Calculated results with some random noise added

monoclinic HfO2, Al substituting for Hf and substitutional Si on the Hf site side by side by approximate HSE06 (remark: the host may rearrange around Al_Hf–Si_Hf(+1); the host may rearrange around Al_Hf–Si_Hf(+2)) → +2/+1 ionization level above the VBM 0.48 eV
monoclinic Ga2O3, Zn on Ga's site next to a vacancy of Ga by approximate HSE06 (remark: Zn_Ga–v_Ga(-3) may not be converged; Zn_Ga–v_Ga can rearrange into a lower defect) → 0/-3 thermodynamic level (from VBM) 1.45 eV
InGaZnO4 (space group P2/m), gallium vacancy beside nitrogen at an oxygen site, an ordered alloy by approximate HSE06 (remark: the host may rearrange around N_O–v_Ga(+4); N_O–v_Ga(+4) may not be converged; the host may rearrange around N_O–v_Ga(+2)) → position of the +4/+2 level above the VBM 1.19 eV
wurtzite GaN, Mn_Ga substitution next to a H_i interstitial by approximate HSE06 → +1/0 level, VBM-referenced 0.89 eV
α-quartz SiO2, C_Si-V_O complex by approximate HSE06 (remark: C_Si–v_O(+2) may not be converged; C_Si–v_O(0) may not be converged; C_Si–v_O(0) has rearranged away from the named sites) → +2/0 level relative to the VBM 4.18 eV
bixbyite In2O3, substitutional Zn on the In sublattice paired with Zr at an In site by approximate HSE06 → ε(+2/+1) above the valence band maximum 0.08 eV
monoclinic ZrO2 (space group P21/c), single Al atom replacing Zr immediately neighbouring one C atom in place of a host O atom by approximate HSE06 → +3/+2 thermodynamic level (from VBM) 3.45 eV
rutile GeO2, Ga_Ge substitution next to substitutional nitrogen on the oxygen sublattice by approximate HSE06 → E(-1/-2) − E_VBM 3.01 eV
periclase (MgO), H interstitial beside a vacancy on the Mg site by approximate HSE06 → -1/-3 thermodynamic level (from VBM) 7.19 eV
HfSiO4 (space group I41/amd), P on Si's site by approximate HSE06 (remark: some electrons of P_Si(-3) may be the host's own) → thermodynamic charge transition level (-1/-3) from the valence band 6.2 eV
α-Al2O3, Y on Al's site next to Y on Al's site by approximate HSE06 → ε(+2/+1) above the valence band maximum 0.63 eV
4H-SiC, Si at a C site beside Ga on the Si site by approximate HSE06 (remark: Ga_Si–Si_C can rearrange into a lower defect) → energy of the 0/-1 transition above the valence band top 1 eV
diamond, H_i interstitial by approximate HSE06 → energy of the +1/0 transition above the valence band top 1.05 eV
rutile SnO2, Sb substituting for Sn paired with a missing O atom by approximate HSE06 → thermodynamic charge transition level (+3/+1) from the valence band 1.73 eV
zinc-blende GaAs (space group F-43m), Se-on-As substitution paired with the Ga monovacancy at nearest-neighbour distance by approximate HSE06 → 0/-1 thermodynamic level (from VBM) 0.16 eV
diamond cubic Si (space group Fd-3m), Ni interstitial and substitutional B on the Si site side by side by approximate HSE06 → energy of the 0/-1 transition above the valence band top 0.25 eV